In place of calculations or measurements, all entries below give a machine-learned model's estimate of what the named method would yield. Some random noise has been added.

The ML-estimated HSE06 data give the interstitial binding energy (relative to the existing neutral cluster and a distant neutral interstitial, positive if bound) for an interstitial Zr atom trapped by a vacant site bordered by three Te in substitutional positions in germanium as 1.9 eV.
We report the ML-estimated r2SCAN segregation energy (dopant energy at the best interface site minus that inside the semiconductor) for an interface between AuCu and Si(001) containing one As atom in place of a host Si atom (remark: an idealized interface) as -0.6 eV.
The table lists the ML-estimated r2SCAN minimum segregation energy (interface minus semiconductor interior, at the most favourable site) for Ga substituting for Ge at the ZrSi2/Ge(110) interface (remark: an idealized interface) as about -0.2 eV.
The value we adopt for the ML-estimated r2SCAN+rVV10 work of separation after relaxation of W(110) bonded to WO2(111) (tugarinovite structure) with 5.5e14 atoms/cm² of Ti in between (remark: this method has passed no lab check, and failed one on pairs that react) is about 3.0 J/m².
This section concerns the Ag(111)-on-SiO2(001) (α-cristobalite structure) interface carrying 1.4e15 S atoms per square centimetre (remark: not checked against measurements), whose relaxed separation work in ML-estimated r2SCAN is 0.36 J/m2.
For the defect-pair binding energy for SiGe containing substitutional H on the Si site and interstitial Ag as nearest neighbours (remark: all defects neutral), the ML-estimated HSE06 value is 2.9 eV.
For one Mn atom in place of a host W atom and one C atom in place of a host Se atom on neighbouring sites in monolayer WSe2, the pair dissociation energy (energy needed to split the neutral pair into isolated neutral defects) expected from ML-estimated HSE06 is 1.2 eV.
The ML-estimated HSE06 number for the neutral binding energy (referenced to the two isolated neutral defects, positive if pairing is favoured) of the Hf-on-Si substitution next to a single Ni atom replacing Si in silicon is about 1.6 eV.
The interfacial segregation energy that ML-estimated r2SCAN assigns to the VSi2/Ge(111) heterointerface hosting interstitial Mn (remark: an idealized interface) is -3.8 eV.
Based on ML-estimated HSE06, the pair binding energy (energy of the isolated neutral defects minus that of the neutral pair) for the nearest-neighbour pair of Ga occupying one Ge site and one Cl atom in place of a host O atom in quartz-type GeO2 is estimated at about 5.4 eV.
This section concerns substitutional Zn at an interface site in the ErSi/Ge(001) stack (remark: an idealized interface), whose bulk-to-interface segregation energy in ML-estimated r2SCAN is -1.03 eV.
The value we adopt for the ML-estimated r2SCAN+rVV10 work of separation of an interface holding 5.4 O atoms per square nanometre between W(110) and polar orthorhombic hafnia-type ZrO2(110) (remark: this method failed a lab check: a work of adhesion's change between two substrates) is 1.67 J/m2.
Evaluating the relaxed separation work for Zr(0001) in contact with Ti-ended aluminium diboride-type TiB2(0001) across an interface containing Cr at 6.8 atoms per nm² (remark: this method has passed no lab check, and failed one on pairs that react) with ML-estimated r2SCAN+rVV10 gives 4.3 J/m².
In this work, the relaxed work of separation (impurity left on the energetically preferred surface) for Nb-ended NbB2(0001) (aluminium diboride structure) covered first with F at an areal density of 4.8 nm^-2 and then with Li(110) (remark: this method has passed no lab check, and failed one on pairs that react) at the ML-estimated r2SCAN+rVV10 level is 1.5 J/m2.
